# ML estimates (not simulated directly)

ML-r²SCAN+rVV10 with HSE06 band edges gives NiSi₂ (110) (Fm-3m)/InGaP₂ (112) (P-4m2) [zincblende (110)] (remark: this method failed a lab check) an n-type SBH of 0.73 eV.
ML-r²SCAN+rVV10 with HSE06 band edges predicts that ZrSiSe (001) (P4/nmm)/CuAlO₂ (10-10) (P6₃/mmc) (remark: this method failed a lab check) has an n-type SBH of 1.93 eV.
ML-r²SCAN+rVV10 with HSE06 band edges predicts that ZrRu (110) (Pm-3m)/K₂S (110) (Fm-3m), fit 3 (remark: this method failed a lab check) has an n-type SBH of 0.17 eV.
ML-r²SCAN+rVV10 with HSE06 band edges predicts that Au (110) (Fm-3m)/CuAlO₂ (01-12) (R-3m) (remark: this method failed a lab check) has an n-type SBH of 1.84 eV.
ML-r²SCAN+rVV10 with HSE06 band edges gives TbHg (100) (Pm-3m)/SrS (100) (Fm-3m) (remark: this method failed a lab check; 4f levels left out) an n-type SBH of 0.13 eV.
ML-r²SCAN+rVV10 with HSE06 band edges gives PdTe₂ (0001) (P-3m1)/ZnO₂H₂ (010) (P2₁2₁2₁) (remark: this method failed a lab check) an n-type SBH of 2.17 eV.
ML-r²SCAN+rVV10 with HSE06 band edges gives NbN (100) (Fm-3m)/Pr₂O₂Te (101) (I4/mmm) (remark: this method failed a lab check; 4f levels left out) an n-type SBH of 0.87 eV.
ML-r²SCAN+rVV10 with HSE06 band edges gives Fm-3m CoSi2(110) on Fm-3m KF(100) (remark: this method failed a lab check) an n-type SBH of 4.46 eV.
ML-r²SCAN+rVV10 with HSE06 band edges gives FeSn (10-10) (P6/mmm)/Ba₂PbO₄ (001) (I4/mmm) (remark: this method failed a lab check) an n-type SBH of -0.15 eV.
ML-r²SCAN+rVV10 with HSE06 band edges predicts that Zr₅Al₃C (10-10) (P6₃/mcm)/NaBr (100) (Fm-3m) (remark: this method failed a lab check) has an n-type SBH of 1.33 eV.
ML-r²SCAN+rVV10 with HSE06 band edges predicts that R32 Ni3Se2(01-12) on Pm-3m KTaO3(110) (remark: this method failed a lab check) has an n-type SBH of 0.05 eV.
ML-r²SCAN+rVV10 with HSE06 band edges gives Fm-3m TiN(100) on I4/mmm Sr4P2O(001) (remark: this method failed a lab check) an n-type SBH of 0.27 eV.